ML-r²SCAN with HSE06 band edges gives a H atom occupying an O lattice site in Ca<sub>2</sub>SnO<sub>4</sub> (Pbam, #55) (at the chemical potential limit most favorable to the defect) (remark: further charges may be stable) a defect formation energy E^f for a mid-gap Fermi level of 0.60 eV.
ML-r²SCAN with HSE06 band edges gives a Ge atom occupying a Sb lattice site in half-Heusler TaRuSb (at the chemical potential limit most favorable to the defect) (remark: further charges may be stable) a defect formation energy E^f for a mid-gap Fermi level of 0.36 eV.
ML-r²SCAN with HSE06 band edges gives a Fe atom occupying a Be lattice site in Zn<sub>3</sub>BeSe<sub>4</sub> (P-43m, #215) (at the chemical potential limit most favorable to the defect) (remark: further charges may be stable) a defect formation energy E^f for a mid-gap Fermi level of 0.29 eV.
an ML model of the study of a defect (r²SCAN, against HSE06's band edges) predicts that the Se interstitial in MgSiAsP (I2<sub>1</sub>2<sub>1</sub>2<sub>1</sub>, #24) (remark: further charges may be stable) has a ΔH<sub>f</sub> of the defect at E<sub>F</sub> = E<sub>VBM</sub> + E<sub>g</sub>/2 in its most favorable growth limit of 2.92 eV.
ML-r²SCAN with HSE06 band edges gives a Cl atom occupying a F lattice site in SrZnF<sub>4</sub> (I4<sub>1</sub>/a, #88) (at the chemical potential limit most favorable to the defect) (remark: further charges may be stable) a defect formation energy E^f for a mid-gap Fermi level of 0.87 eV.
ML-r²SCAN+rVV10 with HSE06 band edges predicts that a Cd atom occupying an As lattice site in BeHgSi<sub>2</sub>As<sub>4</sub> (I-4, #82) (at the chemical potential limit most favorable to the defect) (remark: further charges may be stable) has a defect formation energy E^f for a mid-gap Fermi level of 2.17 eV.
ML-r²SCAN with HSE06 band edges predicts that the H interstitial in GaAl<sub>7</sub>N<sub>8</sub> (Cm, #8) (at the chemical potential limit most favorable to the defect) (remark: further charges may be stable) has a defect formation energy E^f for a mid-gap Fermi level of 2.28 eV.
ML-r²SCAN+rVV10 with HSE06 band edges predicts that Br on Se's site in Mg2TeSe (Cm) (in the growth that favours it most) (remark: further charges may be stable) has a defect formation energy E^f for a mid-gap Fermi level of -0.02 eV.
an ML model of the study of a defect (r²SCAN+rVV10, against HSE06's band edges) predicts that a Se atom occupying an As lattice site in BiAsTe<sub>3</sub> (P2<sub>1</sub>/m, #11) (remark: further charges may be stable) has a ΔH<sub>f</sub> of the defect at E<sub>F</sub> = E<sub>VBM</sub> + E<sub>g</sub>/2 in its most favorable growth limit of 0.77 eV.
ML-r²SCAN with HSE06 band edges gives the Zn interstitial in CuInZrSe<sub>3</sub> (Cmcm, #63) (at the chemical potential limit most favorable to the defect) (remark: further charges may be stable) a defect formation energy E^f for a mid-gap Fermi level of 1.22 eV.
an ML model of the study of a defect (r²SCAN, against HSE06's band edges) gives the C interstitial in Ba<sub>2</sub>LaZr<sub>3</sub>AsO<sub>8</sub> (P4/nmm, #129) (remark: further charges may be stable) a ΔH<sub>f</sub> of the defect at E<sub>F</sub> = E<sub>VBM</sub> + E<sub>g</sub>/2 in its most favorable growth limit of 3.98 eV.
ML-r²SCAN with HSE06 band edges gives the H interstitial in Bi<sub>2</sub>Ti<sub>2</sub>O<sub>7</sub> (P-1, #2) (at the chemical potential limit most favorable to the defect) (remark: further charges may be stable) a defect formation energy E^f for a mid-gap Fermi level of 0.22 eV.
ML-r²SCAN with HSE06 band edges predicts that a Li atom occupying a Zn lattice site in BaZn<sub>2</sub>Se<sub>3</sub> (Cc, #9) (at the chemical potential limit most favorable to the defect) (remark: further charges may be stable) has a defect formation energy E^f for a mid-gap Fermi level of -0.23 eV.
ML-r²SCAN with HSE06 band edges predicts that Br on O's site in HfSiO4 (P43212) (in the growth that favours it most) (remark: further charges may be stable) has a defect formation energy E^f for a mid-gap Fermi level of 2.45 eV.
ML-r²SCAN with HSE06 band edges gives O vacancy in Sm3NiAlO7 (P63) (in the growth that favours it most) (remark: further charges may be stable) a defect formation energy E^f for a mid-gap Fermi level of 1.80 eV.
ML-r²SCAN with HSE06 band edges gives a Li atom occupying a Cd lattice site in CdSbS<sub>2</sub>Cl (Pnma, #62) (at the chemical potential limit most favorable to the defect) (remark: further charges may be stable) a defect formation energy E^f for a mid-gap Fermi level of 0.12 eV.
ML-r²SCAN with HSE06 band edges gives an Al atom occupying a B lattice site in BP (F-43m, #216) (at the chemical potential limit most favorable to the defect) (remark: further charges may be stable) a defect formation energy E^f for a mid-gap Fermi level of 2.50 eV.
ML-r²SCAN with HSE06 band edges gives an O atom occupying a P lattice site in RuSi<sub>4</sub>P<sub>4</sub> (P1, #1) (at the chemical potential limit most favorable to the defect) (remark: further charges may be stable) a defect formation energy E^f for a mid-gap Fermi level of 2.32 eV.
ML-r²SCAN with HSE06 band edges gives an O atom occupying a N lattice site in Ra<sub>2</sub>VN<sub>3</sub> (C2/c, #15) (at the chemical potential limit most favorable to the defect) (remark: further charges may be stable) a defect formation energy E^f for a mid-gap Fermi level of -0.50 eV.
ML-r²SCAN with HSE06 band edges gives a Mo atom occupying a Ti lattice site in K<sub>2</sub>TiO<sub>3</sub> (Cmcm, #63) (at the chemical potential limit most favorable to the defect) (remark: further charges may be stable) a defect formation energy E^f for a mid-gap Fermi level of -0.40 eV.
ML-r²SCAN with HSE06 band edges gives Cu on Mg's site in KMgP3O9 (P-6c2) (in the growth that favours it most) (remark: further charges may be stable) a defect formation energy E^f for a mid-gap Fermi level of 0.32 eV.
ML-r²SCAN with HSE06 band edges predicts that a N atom occupying a P lattice site in FeAsP (P2/m, #10) (at the chemical potential limit most favorable to the defect) (remark: further charges may be stable) has a defect formation energy E^f for a mid-gap Fermi level of 2.69 eV.
ML-r²SCAN with HSE06 band edges predicts that Be vacancy in Sr2BeHfS5 (Cmc21) (in the growth that favours it most) (remark: further charges may be stable) has a defect formation energy E^f for a mid-gap Fermi level of 1.05 eV.
an ML model of the study of a defect (r²SCAN+rVV10, against HSE06's band edges) gives a Mo atom occupying a vanadium lattice site in V<sub>2</sub>O<sub>5</sub> (Pnma, #62) (remark: further charges may be stable) a ΔH<sub>f</sub> of the defect at E<sub>F</sub> = E<sub>VBM</sub> + E<sub>g</sub>/2 in its most favorable growth limit of -0.82 eV.
ML-r²SCAN with HSE06 band edges predicts that Li on Ca's site in CaZrV2O8 (I-4m2) (in the growth that favours it most) (remark: further charges may be stable) has a defect formation energy E^f for a mid-gap Fermi level of 1.19 eV.
ML-r²SCAN with HSE06 band edges predicts that Hg on Cu's site in MgCu4Hg2Te3S8 (I-42m) (in the growth that favours it most) (remark: further charges may be stable) has a defect formation energy E^f for a mid-gap Fermi level of 0.37 eV.
an ML model of the study of a defect (r²SCAN, against HSE06's band edges, with one trapped carrier's self-interaction removed) predicts that a Cu atom occupying a Mg lattice site in MgSe (Fm-3m, #225) (remark: further charges may be stable) has a ΔH<sub>f</sub> of the defect at E<sub>F</sub> = E<sub>VBM</sub> + E<sub>g</sub>/2 in its most favorable growth limit of 0.59 eV.
ML-r²SCAN with HSE06 band edges predicts that a P antisite on the Se site in AgGa<sub>3</sub>P<sub>2</sub>Se<sub>2</sub> (P-4m2, #115) (at the chemical potential limit most favorable to the defect) (remark: further charges may be stable) has a defect formation energy E^f for a mid-gap Fermi level of 0.57 eV.
ML-r²SCAN with HSE06 band edges predicts that a S atom occupying a F lattice site in KAu<sub>2</sub>F<sub>7</sub> (C2/c, #15) (at the chemical potential limit most favorable to the defect) (remark: further charges may be stable) has a defect formation energy E^f for a mid-gap Fermi level of 5.06 eV.
ML-r²SCAN with HSE06 band edges gives a Pt atom occupying a Mg lattice site in MgZnSi<sub>2</sub>P<sub>4</sub> (I-4, #82) (at the chemical potential limit most favorable to the defect) (remark: further charges may be stable) a defect formation energy E^f for a mid-gap Fermi level of 1.85 eV.
ML-r²SCAN with HSE06 band edges predicts that the O self-interstitial in Sr<sub>8</sub>Al<sub>10</sub>O<sub>5</sub>(BO<sub>3</sub>)<sub>12</sub> (P-1, #2) (at the chemical potential limit most favorable to the defect) (remark: further charges may be stable) has a defect formation energy E^f for a mid-gap Fermi level of 1.76 eV.
ML-r²SCAN+rVV10 with HSE06 band edges predicts that a N atom occupying a Se lattice site in Ag<sub>2</sub>BeSnSe<sub>4</sub> (I-4, #82) (at the chemical potential limit most favorable to the defect) (remark: further charges may be stable) has a defect formation energy E^f for a mid-gap Fermi level of 2.87 eV.